# Learned estimates of DFT results for materials that may not exist

When amorphous S34Se66 is calculated with ML-r2SCAN+rVV10 (remark: a learned potential made the glass), the density ρ is 3.5 g cm⁻³.
We ran ML-r2SCAN on La4Mg3Sc [Pm-3m] and found that its intraband plasma frequency is 2.7 eV.
We ran ML-RPBE on a (113)-oriented surface of Mn6V2GaSiPd28 [P4/nmm] and found that its adsorption energy of atomic hydrogen at the GGA-RPBE level is -0.4 eV.
When a (31-1)-oriented surface of Lu5Te7 [C2/m] is calculated with ML-r2SCAN, the surface energy is 0.4 J/m^2.
We ran ML-r2SCAN on Ge37In9Te54 glass (remark: a learned potential made the glass) and found that its static relative permittivity is 29.
We ran ML-r2SCAN+U on BVF6 [R-3] and found that its B_0 is 22 GPa.
When a Fd-3m Ge(110)/Pbcn AlTaO4(010) stack is calculated with ML-r2SCAN+rVV10 with HSE06 band edges, the VBO (film − the substrate) is 3.8 eV.
When a (116)-oriented surface of Pt2Nb [I41/amd] is calculated with an ML model of the study of adsorption in HSE06 (starting from r2SCAN's structures), the adsorption energy E_ads of CO calculated with the HSE06 hybrid functional is -1.6 eV.
We ran ML-r2SCAN on a (100)-oriented surface of CuRhZr4 [I422] and found that its vacuum work function is 3.6 eV.
We ran ML-r2SCAN+rVV10 on ZnSrBaTe3 [P21] and found that its average electron effective mass is 0.4 mₑ.
When BiPdAuS6 [P-31c] is calculated with ML-HSE06, the predicted band gap E_g is 0.3 eV.
When the In0.25Ga0.75As0.125P0.875/In0.25Al0.3125Ga0.4375As heterojunction, coherently strained to (110)-oriented AlAs0.8125Sb0.1875 is calculated with ML-HSE06 + SOC (remark: this method failed a lab check), the CBO (second layer − the first layer) is 0.0 eV.
When Ga and Sc on each other's sites in Ga2Sc4O9 [P21/c] (charge: 0) is calculated with ML-r2SCAN, the formation energy of a pair of neighbouring anti-site defects is 0.9 eV.
When ML ZrNCl in contact with Pd(111) is calculated with ML-r2SCAN+rVV10, the unrelaxed work of separation W_sep is 0.5 J/m^2.
When a dilute La solute in Mo (molybdenum) [Pm-3n] is calculated with ML-r2SCAN, the dissolution energy from the elemental solute is 3.7 eV.
We ran ML-r2SCAN on BiInO3 [P63cm] and found that its modulus of rigidity is 39 GPa.
When the Zn0.4375Mg0.5625S0.0625Se0.9375/GaAs heterojunction, coherently strained to (001)-oriented AlP is calculated with ML-HSE06 + SOC (remark: this method failed a lab check), the VBO (first layer − the second layer) is -1.4 eV.
When amorphous Zr58Nb22Si20 oxide is calculated with ML-r2SCAN with HSE06's shift (remark: a learned potential made the glass; this method failed a lab check), the predicted Tauc gap is 4.5 eV.
When ordered Rb0.25Na1.75LaTcP4 [P1] is calculated with ML-r2SCAN, the average electron effective mass is 2.2 mₑ.
We ran ML-r2SCAN+rVV10 on a Ru(0001)/B-terminated W2B(001) stack (remark: this method failed a lab check) and found that its work of separation (WoS) is 5.2 J/m^2.
When RhCa2SbO6 [R3] is calculated with ML-HSE06, the predicted band gap E_g is 3.0 eV.
When V2ZnNaKO7 [P21/c] is calculated with ML-HSE06, the predicted band gap E_g is 4.8 eV.
We ran ML-r2SCAN on PdGeTeO6 [P312] and found that its predicted band gap E_g is 1.8 eV.
We ran ML-r2SCAN+rVV10 with HSE06 band edges on an Ia-3 Mg3P2(100)/I-42m Zr3GeO8(001) stack and found that its VBO (film − the substrate) is 3.4 eV.